ML-DFT-r2SCAN predicts that Sn3PS4F3 [R3, No. 146] has a largest clamped film e31f of 0.5 C/m².
ML-DFT-r2SCAN gives Zr4Be4Na10O17 [P-43m, No. 215] a largest clamped film e31f of 0.5 C/m².
ML-r2SCAN+U and HSE06 gives ScSbO4 [I4_1md, No. 109] a largest clamped film e31f of 0.11 C/m².
ML-DFT-r2SCAN gives NaRb2PO4 [Cmc2_1, No. 36] a largest clamped film e31f of 0.09 C/m².
ML-DFT-r2SCAN predicts that V2ScLa3P2O16 [R3, No. 146] has a largest clamped film e31f of 1.0 C/m².
ML-r2SCAN and HSE06 gives AgNpO5C [Pmn2_1, No. 31] a largest clamped film e31f of 0.4 C/m².
ML-r2SCAN+rVV10 and r2SCAN gives In5CoSe4S4 [P-42m, No. 111] a largest clamped film e31f of 0.28 C/m².
ML-DFT-r2SCAN gives Be6ZnMgO8 [I-4m2, No. 119] a largest clamped film e31f of 0.23 C/m².
ML-DFT-r2SCAN gives Be4Li10Si4O17 [P-43m, No. 215] a largest clamped film e31f of 0.12 C/m².
ML-r2SCAN+rVV10 and r2SCAN predicts that ZnCdGe2P4 [I-4] has a largest clamped film e31f of 0.09 C/m².
ML-r2SCAN+rVV10 and r2SCAN gives NbCu3S3Ge [R3m, No. 160] a largest clamped film e31f of 0.15 C/m².
ML-r2SCAN+U and PBEsol+U predicts that Co2Ge3O8 [Pmn2_1, No. 31] has a largest clamped film e31f of 0.13 C/m².